ML-r2SCAN meta-GGA gives Y7Pd5 (C2/m, monoclinic) an elastic stiffness C44 of 22.6 GPa.

ML-r2SCAN+rVV10 gives MoSi2(110) deposited on PtS(101) a shortest film–substrate distance of 2.27 Å.

ML-r2SCAN+rVV10 with HSE06 band edges predicts that Ti2O(10-10) on an YNbO4(010) substrate (remark: this method failed a lab check) has a p-type SBH of 4.48 eV.

ML-r2SCAN meta-GGA gives AgAu5Ga4 (P4/mmm) an elastic stiffness C11 of 120 GPa.